Approximate values: calculated results with some random noise added.

In approximate DFT-r2SCAN, the partition energy (inside AlAs less inside GaAs) associated with Be_Al or Be_Ga at the AlAs/GaAs(001) interface (1.56 x 10^14 cm^-2) is 0.43 eV.
Applied to Sr(La)-Sr(La) in rhombohedral LAO, approximate DFT-HSE06 gives the metastable transition level below conduction band (0/-1) as about 5.0 eV.
With approximate DFT-HSE06, the binding energy (positive if they attract) (between neutral defects) for F(i)-N(Ge) in diamond-cubic germanium (Fd-3m) is 1.3 eV.
The value we adopt for the approximate r2SCAN+rVV10 with HSE06 band edges electron barrier from the lower sheet into the upper of monolayer SnSe2 stacked on monolayer GeI2 is about -1.58 eV.
The value we adopt for the approximate DFT-r2SCAN activation energy of diffusion of migration of the Sn(Ta)–V(Ta) pair in bcc tantalum metal is 3.36 eV.
The approximate DFT-r2SCAN segregation energy (from the interior of GaAs) for P incorporated on the As sublattice at the In0.25Ga0.75As-on-GaAs(001) interface (1.56 x 10^14 cm^-2) is about 0.00 eV.
If you need the electron barrier for Ag(001) on Ta2O5(100), approximate r2SCAN+rVV10 with HSE06 band edges gives about 0.14 eV.
Property: work of separation; system: monoclinic TaAs2(20-1) on a tetragonal AlInAs2(100) [zincblende (110)] substrate (remark: this method failed a lab check: work of separation); approximate r2SCAN+rVV10 value: about 1.52 J/m².
For H(i)-O(C) in zinc-blende silicon carbide, the approximate DFT-HSE06 binding energy (positive if they attract) (between neutral defects) is about 2.56 eV.
Our approximate DFT-r2SCAN estimate of the metastable transition level above valence band (+1/0) for Hf(Al)-C(Al) in alpha-aluminum oxide (R-3c) (remark: C_Al–Hf_Al(0) has rearranged away from the named sites) is 3.52 eV.
Note that the approximate DFT-r2SCAN unrelaxed work of separation for largely disordered AuTl on a-ZrO2, with 4.5 interfacial O atoms per nm² (remark: a learned potential made the glass) is about 1.9 J/m².
In this work, the segregation energy from the bulk for the in-film As-on-Si substitution with 4 Ti and 3 Si neighbours at the a-Ti0.50Si0.50-on-Si contact (site 11, wide sample 5) at the approximate r2SCAN (VASP, relaxed) level is -0.45 eV.
In the case of As for Si in plane 1 (site 4, with 3 Ti and 3 Si as neighbours) at a contact of amorphous Ti0.50Si0.50 on Si, wide sample 1, the segregation energy from the bulk from approximate HSE06 + SOC is -0.8 eV.
System: GaAs0.75P0.25/AlAs on GaAs(110); functional: approximate HSE06 + SOC; electron barrier from the first layer into the second: about -0.08 eV.
Our approximate HSE06 + SOC estimate of the electron barrier from the first layer into the second for Hg0.1875Zn0.8125S0.8125Te0.1875/Cd0.25Mg0.75S on MgS(001) is about 0.59 eV.
